Estimates for ideal, clean interfaces

## yttrium(0001)–Si-terminated lanthanum oxyorthosilicate (010) (X1 oxyorthosilicate structure) interface
ML-estimated r2SCAN+rVV10 results
remark: this method failed a lab check: a work of adhesion's change between two substrates
work of separation: 1.36 J/m²

## gold(111)–ditungsten boride (101) (CuAl2 structure) interface
ML-estimated r2SCAN+rVV10 results
remark: this method has passed no lab check, and failed one on pairs that react
work of separation: 3.27 J/m²

## IrGe4(0001)/scandium diboride (0001) interface
ML-estimated r2SCAN+rVV10 results
work of separation: 3.63 J/m²

## Pt3Sn(111)–silica(001) (α-cristobalite structure) interface
ML-estimated r2SCAN+rVV10 results
remark: this method failed a lab check: a work of adhesion's change between two substrates
work of separation: 1.58 J/m²

## tetrapalladium sulfide (110)/Ba3SnO(100) interface
ML-estimated r2SCAN+rVV10 results
work of separation: 2.66 J/m²

## lead(110)/Hf3Si2(100) interface
ML-estimated r2SCAN+rVV10 results
work of separation: 2.12 J/m²

## copper(I) chloride (111)A/aluminum phosphide (111)A interface
ML-estimated r2SCAN+rVV10 results
work of separation: 1.27 J/m²

## MgPdF6(0001)/TlAgTe(001) interface
ML-estimated r2SCAN+rVV10 results
work of separation: 1.48 J/m²